# Estimates from a network trained on simulations for real and hypothetical materials (not simulated directly)

Formula & Symmetry & Functional & Surface energy [J/m2] \\
\hline
Ge3 In1 Mn4 (101) & P4̄2m & ML-DFT-r2SCAN & 0.94 \\